{"formula": "CsClO4", "sg": "F-43m", "xc": "ML-r2SCAN meta-GGA", "predicted minimum direct band gap [eV]": 6.36}
{"formula": "LaMg3(100) deposited on ZrRh3(111)", "xc": "ML-r2SCAN+rVV10", "minimum atom–atom distance between film and substrate [Å]": 2.59}
{"formula": "Y3Ge5", "sg": "Fdd2", "xc": "ML-r2SCAN meta-GGA", "negative ratio of transverse to axial strain": 0.246}
{"formula": "NbPtCuZn", "sg": "F-43m", "xc": "ML-r2SCAN meta-GGA", "reflectance at the dip minimum [%]": 46.0}